Estimated by a model fitted to DFT

Within ML-hybrid DFT (HSE06), La(Ge)-Nb(Ge) in rutile GeO2 is found to have a binding energy (La(Ge)^{+} + Nb(Ge)^{+} ⇌ (La(Ge)–Nb(Ge))^{2+}, > 0 is attractive) of 0.18 eV.
Within surrogate hybrid DFT (HSE06), Be on Zn's site next to interstitial Cu in wurtzite ZnO (P63mc) is found to have a binding energy (neutral pair from neutral constituents, > 0 is attractive) of 0.4 eV.
Be(i)-Cr(i) in GaN was studied in ML-hybrid DFT (HSE06), where its binding energy (Be(i)^{2+} + Cr(i)^{0} ⇌ (Be(i)–Cr(i))^{2+}, > 0 is attractive) equals 0.72 eV.
Within surrogate hybrid DFT (HSE06), N(O)-Y(Ga) in beta-Ga2O3 is found to have a binding energy (Fermi level at the host's own trapped hole's level, > 0 is attractive) of -0.77 eV.
Ag(In)-Ca(In) in c-In2O3 was studied in surrogate hybrid DFT (HSE06), where its binding energy (neutral pair from neutral constituents, > 0 is attractive) equals 0.88 eV.
Within surrogate hybrid DFT (HSE06), Cl(N)-N(i) in AlN (remark: shallow levels aren't counted) is found to have a (+/-) level relative to the valence band maximum of 4 eV.
Within ML-estimated hybrid DFT (HSE06), S(O)-V(Zr) in baddeleyite (ZrO2) is found to have a binding energy (EF = Ev + Eg/2, > 0 is attractive) of 2.87 eV.
Within surrogate hybrid DFT (HSE06), Ga(O)-H(i) in wurtzite BeO (No. 186) is found to have a binding energy (Ga(O)^{3-} + H(i)^{-} ⇌ (Ga(O)–H(i))^{4-}, > 0 is attractive) of -0.63 eV.
Within surrogate hybrid DFT (HSE06), Ag(Ga)-Te(O) in InGaZnO4 (No. 10) (ordered alloy structure) is found to have a binding energy (n-type limit, EF = Ec, > 0 is attractive) of 0.54 eV.
Diffusion of interstitial molybdenum in rhombohedral LaAlO3 (6+ charge state) was studied in ML-estimated hybrid DFT (HSE06), where its migration barrier equals 3.47 eV.
A vanadium dopant on a carbon site paired with the silicon vacancy in 4H-SiC (No. 186) was studied in estimated hybrid DFT (HSE06), where its binding energy (vanadium(C)^{0} + V(Si)^{2-} ⇌ (vanadium(C)–V(Si))^{2-}, > 0 is attractive) equals 4.85 eV.
Pt(Si)-Co(i) in Si was studied in ML-estimated hybrid DFT (HSE06), where its binding energy (Pt(Si)^{-} + Co(i)^{0} ⇌ (Pt(Si)–Co(i))^{-}, > 0 is attractive) equals 1.22 eV.
Zr(In)-H(i) in CuAu-I ordered In0.5Ga0.5As (No. 115) (ordered alloy structure) was studied in surrogate hybrid DFT (HSE06), where its binding energy (Zr(In)^{+} + H(i)^{+} ⇌ (Zr(In)–H(i))^{2+}, > 0 is attractive) equals -0.23 eV.
Within ML-hybrid DFT (HSE06), Cu(i)-O(i) in ferroelectric orthorhombic HfO2 (remark: shallow levels aren't counted) is found to have a (0/-) level relative to the valence band maximum of 2.74 eV.
Zn(Ge)-O(i) in Ge was studied in surrogate hybrid DFT (HSE06) (remark: shallow levels aren't counted), where its (-/2-) level relative to the valence band maximum equals 0.1 eV.
Zn(Si)-V(Zr) in zircon-type ZrSiO4 was studied in surrogate hybrid DFT (HSE06) (remark: shallow levels aren't counted), where its (0/-) level relative to the valence band maximum equals 1.72 eV.